Estimates, from a fitted model

Each compound, then its ML-estimated electron work function [eV]
Ce2Te6S = 4.59
Al$_3$Te$_4$ = 4.69
OZn2 = 4.63
Ti$_{4.632}$Ta$_{0.4}$Si$_{2.688}$Al$_{0.28}$ = 4.08
Li0.97Zn0.1In0.03Ge1.9N3 = 5.31
Fe2.85Ba0.15Se4 = 5.04
P0.98Sb0.02 = 4.42
YGe4 = 4.25
ZrSi$_{1.9}$P$_{0.1}$ = 4.37
ZrNiP = 4.11
Bi1.9Sb0.1Te1.85Se1.15 = 5.08
In2Te2S = 4.98
O$_2$Sc = 4.81
Nb$_2$GeSe$_4$ = 4.59
Mn$_2$Fe$_2$O$_5$ = 4.71
Ta$_3$Cu$_2$SeS$_6$ = 5.20
B$_2$Ir = 5.32
Pt$_{0.97}$Te$_{0.2}$S$_{1.8}$ = 5.42
Si$_{0.06}$Cd$_{0.94}$ = 4.11
FeAg2Bi4Te4S4 = 4.88
CH6NPdCl3 = 5.18
B$_6$Nb = 5.15
Ce$_{0.3}$Ba$_{0.7}$B$_6$ = 2.54
CuTi0.88Sn1.12S4 = 5.14